Ag2SiTeO6 in R3 / ML-DFT-HSE06 / predicted least direct gap: 2.46 eV
SrCuNiO3 in P21/m / ML-r2SCAN+U / predicted least direct gap: 1.49 eV
Ba2As7Cl in P2_1/m / ML-DFT-HSE06 / predicted least direct gap: 1.94 eV
Ge(O3)3 in R-3 / ML-DFT-HSE06 / predicted least direct gap: 3.10 eV
Dy(WO3)Cl in Pnma / ML-DFT-HSE06 (remark: 4f levels left out) / predicted least direct gap: 2.31 eV
NaGaSn2Br6 in R3 / ML-r2SCAN+rVV10 / predicted least direct gap: 2.78 eV
KNiP3O9 in R3 / ML-r2SCAN+U / predicted least direct gap: 5.05 eV
PaTaO4F2 in Pnma / ML-r2SCAN+rVV10 / predicted least direct gap: 3.55 eV
TiZnInAuO6 in P-42m / ML-DFT-r2SCAN / predicted least direct gap: 1.55 eV
Ba9Mg6Si4P6O38 in P2_1 / ML-DFT-r2SCAN / predicted least direct gap: 5.04 eV
VH16WC15NO3 in P-1 / ML-DFT-HSE06 / predicted least direct gap: 2.83 eV
Ge13H17BrO2Se in P-1 / ML-DFT-HSE06 / predicted least direct gap: 2.84 eV
Ca2Np2O7 in P2_1/m / ML-DFT-r2SCAN / predicted least direct gap: 0.85 eV
SrAmHgAsBr3 in P-1 / ML-r2SCAN+rVV10 / predicted least direct gap: 0.32 eV
C11H9LiClN3S in P-1 / ML-r2SCAN+rVV10 / predicted least direct gap: 2.92 eV
Rb2BaCoSb2O8 in P-3 / ML-DFT-HSE06 / predicted least direct gap: 3.24 eV